Learned estimates of DFT results (not simulated directly):

ML-r2SCAN meta-GGA run on Cu (space group Fm-3m), dilute Sc solute finished: ΔH_sol (elemental solute reference) = 0.03 eV
ML-DD-r2SCANH with spin-orbit coupling run on Y2MoO6 (space group P42/mnm) finished: predicted band-gap energy = 3.82 eV
ML-r2SCAN+rVV10 run on bilayer MgCl2 (remark: this method failed a lab check) finished: work of adhesion (Wad) = 0.168 J/m^2
ML-r2SCAN+rVV10 run on SiHOF (space group Pm) finished: predicted band-gap energy = 6.75 eV
ML-r2SCAN meta-GGA run on La3YN4 (space group P2/c), (010) slab finished: valence band maximum below the vacuum level = 2.71 eV
ML-r2SCAN+rVV10 run on CaHCl (space group C2/m), (130) surface finished: surface energy per unit area = 0.41 J/m^2
ML-r2SCAN meta-GGA run on Na5InSe4 (space group P21/m) finished: effective hole mass = 1.29 m_e
ML-r2SCAN meta-GGA run on CdIn3Ni9 (space group F-43m), (311) slab finished: electron work function = 4.37 eV
ML-r2SCAN+rVV10 run on amorphous As0.25Te0.19S0.56 (remark: a learned potential made the glass) finished: density = 3.59 g/cc
ML-r2SCAN+rVV10 with HSE06 band edges run on 1L-Sb2Te3 on a NbC(100) electrode (remark: this method failed a lab check) finished: n-type barrier height = -0.37 eV
ML-r2SCAN meta-GGA run on BaMg3O4 (space group P-62c), at 300 K finished: isotopically pure lattice thermal conductivity = 6.5 W/m-K
ML-r2SCAN+rVV10 with HSE06 band edges run on Immm Rb2PtS2(013) on I-4 ZnIn2Se4(001), fit 2 finished: VBO (film relative to the substrate) = 0.44 eV